# Approximate values from a learned model (not first-principles results)

ML-DFT-r2SCAN predicts that MgZrIrCu [F-43m] has a reflectance (550 nm) of 42.1 %. ML-DFT-r2SCAN gives NiRuV [P6̄2m] a reflectance (550 nm) of 66.0 %. ML-DFT-r2SCAN predicts that LaY₃Mg₂Ge₈Pt₆ [F4̄3m] has a reflectance (550 nm) of 46.0 %. ML-DFT-r2SCAN gives Rh₂AgMg₅ [Imm2] a reflectance (550 nm) of 55.1 %. ML-DFT-r2SCAN gives Ni₈ScCu₃ [R3m] a reflectance (550 nm) of 62.2 %. ML-DFT-r2SCAN gives NdAu2Pd [Pmma] a reflectance (550 nm) of 48.0 %. ML-DFT-r2SCAN gives ZrNiRhY [F-43m] a reflectance (550 nm) of 41.0 %. ML-DFT-r2SCAN gives IrZn₂Ag₃Mg₃ [P6̄2m] a reflectance (550 nm) of 62.7 %. ML-DFT-r2SCAN gives AuPt₂Pd₂Co₅Sc [Cmc2₁] a reflectance (550 nm) of 59.6 %. ML-DFT-r2SCAN predicts that Al₇Ti₁₆Sc₆ [Fm3̄m] has a reflectance (550 nm) of 53.8 %. ML-DFT-r2SCAN gives SrRuAl [P4/nmm] a reflectance (550 nm) of 42.3 %. ML-DFT-r2SCAN gives Rh₆FeY [P4/mmm] a reflectance (550 nm) of 68.2 %. ML-DFT-r2SCAN gives Zr5SeIn4 [P4/mmm] a reflectance (550 nm) of 47.0 %. ML-DFT-r2SCAN predicts that RuCuZnAl [P4mm] has a reflectance (550 nm) of 51.8 %. ML-DFT-r2SCAN predicts that W₄Nb₄Ta₃ [C2/m] has a reflectance (550 nm) of 55.1 %. ML-DFT-r2SCAN gives Ga₉Zn₄Al₂Lu₉ [Amm2] a reflectance (550 nm) of 56.0 %.